Rough figures, taken from calculations and perturbed at random

At the approximate HSE06 level, C on N's site next to F on N's site in wurtzite GaN (P63mc) shows a pair binding energy (C_N(-1) + F_N(0) → C_N–F_N(-1)) of -0.31 eV.
According to approximate HSE06, a V_Hf vacancy next to a Li interstitial in monoclinic HfO2 (P21/c) (remark: the atom fills the vacancy; v_Hf(-4) may not be converged; some electrons of Li_i(-1) may be the host's own) has a binding energy at E_F = the conduction band's bottom of 3.44 eV.
At the approximate HSE06 level, S on C's site next to a vacancy of Si in 4H-SiC (remark: S_C–v_Si can rearrange into a lower defect) shows a -1/-2 thermodynamic level (from VBM) of 2.63 eV.